Estimates, from a fitted model

Columns: ML-estimated Debye characteristic temperature [K]; ML-estimated melting point [K]; ML-estimated thermal expansion coefficient [×10⁻⁶ K⁻¹]; ML-estimated Young's modulus [GPa]
WPt₂O₆ | 382 1672 5.2 210
Ba₂.₇Sr₀.₃Sb₂O | 190 1508 16.3 51
Ba₂NiIn (Cmcm) | 129 839 21.2 24.9
Ir₅AuAs (P4/mmm) | 257 1756 7.8 236
GeBiRhO₅ | 365 1384 7.6 141
GdMn2P2 (I4/mmm) | 349 1773 14.7 136
Ba₆EuCo₂Ge₅ | 180 1218 17.3 44.3
YTlAu₂ | 154 1399 17.6 60
Lu₀.₁₃Sc₀.₈₇MnSi | 455 1735 12.5 175
ScBe₁₃ | 1104 1812 9.4 277
GdAgIn | 212 1260 15.3 87
LiAl₂Ge | 478 1062 13.9 111
YbAl₃Ir | 305 1633 11.6 151
V0.36Nb0.64 | 289 2185 7.9 102
F | 157 78.0 44.1 8.9
FeSb (Fm3̄m) | 316 1298 15.3 143
Ta₃Fe₇ | 404 2007 8.8 277
Ba₃MnNb₂S₉ (P3̄m1) | 265 1525 13.7 73
Ti0.94Nb0.06Se2 | 228 1434 16.6 55
CeAs₂ (P6/mmm) | 274 1728 13.5 114
ZrAl₉Ir₂ | 416 1733 11.1 200
PRe₅ | 356 2594 6.5 389
SbPtI | 151 984 15.7 45.1
Fe₀.₃₂Mn₀.₆₈ | 439 1525 15.6 204